A fitted model's guesses (not calculations)

intermetallic Sr<sub>2</sub>PtAu<sub>3</sub>Sn<sub>4</sub> in Pm by ML-r2SCAN => daylight transmittance of a 10 nm film 37 %
Cu7DyO12(1 1 0) slab in #204, from the bulk band edges by ML-r2SCAN (remark: 4f levels left out) => electron affinity χ 6.2 eV
AgSnP<sub>2</sub>Te<sub>4</sub> in Fmm2 by ML-r2SCAN => real permittivity ε′ at 633 nm 5
Ca2Ru in Pnma by ML-r2SCAN => Pugh ratio (K/G) 2.1
barium platinum tantalum oxide Ba<sub>4</sub>Pt<sub>3</sub>TaO<sub>12</sub> in P1 by ML-r2SCAN+U => max. phonon frequency 786 1/cm
Rb3FeI5 in I4/mcm by ML-r2SCAN+U+rVV10 => C33 21 GPa
NiV2O4(TeO3)2 in P-3m1 by ML-r2SCAN+U shifted to the HSE06 gap => energy at which direct absorption first reaches 1 per micrometre 3.5 eV
CuZn(110)–LaGaO<sub>3</sub>(010) (orthorhombic perovskite structure) interface by ML-r2SCAN+rVV10 (remark: this method failed a lab check) => adhesion energy W<sub>ad</sub> (capped at twice the metal's surface energy) 1.9 J/m2
Ba<sub>8</sub>Nd<sub>3</sub>Mo<sub>9</sub>Br<sub>3</sub>O<sub>39</sub> in P-1 by ML-r2SCAN => sub-bandgap reflectance 0.09
Zr2MoN2 in P4/nmm by ML-r2SCAN => density of states at the Fermi level 0.28 per eV per atom
lanthanum cobalt selenide La<sub>2</sub>Co<sub>2</sub>Se<sub>5</sub> in Cmc2<sub>1</sub> by ML-r2SCAN shifted to the HSE06 gap => α<sub>dir</sub>(589 nm) 7 per μm
yttrium zirconium gallium nitride Y<sub>2</sub>ZrGaN in P4/mmm by ML-r2SCAN => optical reflectivity R at 650 nm 55 %